Crystal, Symmetry, Case, Theory, Result
F5 In1 Mg1, C2/c, -, ML-r2SCAN meta-GGA, lattice vibrational free energy at 600 K -83 meV atom⁻¹
Ca1 O4 Rh2, Fd3̄m, T/K = 300, ML-r2SCAN meta-GGA, median MFP of heat-carrying phonons 65 nm
Bi1 Cs1 H1 Rb1, P3m1, -, ML-r²SCAN+rVV10 shifted to the HSE06 gap, n_o(589 nm) 2.74
Sc3SbTe3, I4132, -, ML-r²SCAN+rVV10, N(E_F) including spin-orbit coupling 0.0630 per eV per atom
Bi2MgMnS4I2, C2/m, -, ML-r²SCAN shifted to the HSE06 gap, 589 nm absorption coefficient due to k-conserving transitions 0.1 per μm
NaHg2AcS4, I4/mmm, -, ML-r²SCAN shifted to the HSE06 gap with spin–orbit coupling, threshold energy for direct absorption of 10 per micrometer 2.82 eV
C1 Cd1 Mn3 O12 Se3, R32, -, ML-r²SCAN+U, electron mass m* in the basal (ab) plane 1.20 m₀
Co1 In1 La2 Mg4 Sr2, Cm, -, ML-r2SCAN meta-GGA, imaginary part of the interband dielectric function at 0.75 eV 45.7
Ag1 Au4 Ba2 Ga3, P4̄m2, -, ML-r2SCAN meta-GGA, imaginary part of the interband dielectric function at 2 eV 17.1
cubic CsF(100) on benitoite-type BaTiSi₃O₉(0001), -, -, ML-r²SCAN+rVV10, shortest film–substrate distance 1.75 Å
RbTcO4, I41/a, (101) surface, ML-r2SCAN meta-GGA, predicted band gap energy at the crystal face 3.48 eV
NiTa6O16, Fd-3m, -, ML-HSE06 hybrid DFT, theoretical density 7.97 g cm⁻³
LiRhSi4O10, P-1, -, ML-r2SCAN meta-GGA, Debye temperature θ_D from the average phonon frequency 1001 K
ScOCl, Pmmn, -, ML-HSE06 hybrid DFT, Δn 0.158
H2 I1 O2 Y1, P2₁/m, -, ML-r²SCAN+rVV10, lattice vibrational free energy at 1000 K -151 meV atom⁻¹
Cs2 O4 Te1, P2₁/m, T/K = 300, ML-r2SCAN meta-GGA, lattice thermal conductivity along [001] 0.58 W m⁻¹ K⁻¹